# Neural-network predictions for possibly hypothetical materials (not simulated directly)

[ML-r2SCAN meta-GGA] GeTa4O12 (space group I-4) (remark: without LO-TO splitting): top zone-centre optical mode = 970 cm-1